A fitted model's guesses for real and hypothetical materials (not simulated directly):

ML-HSE06 run on Ge8H8Br2CoN2S2 (C2/c) finished: high-frequency dielectric constant = 5.66
ML-HSEsol run on sodium gallium telluride (Na2Ga2Te3) (#155) finished: high-frequency dielectric constant = 6.81
ML-r²SCAN run on Lu6GaBS12 (#167) finished: high-frequency dielectric constant = 6.26
ML-r²SCAN run on CsZnAlS3 (I4/m) finished: high-frequency dielectric constant = 3.88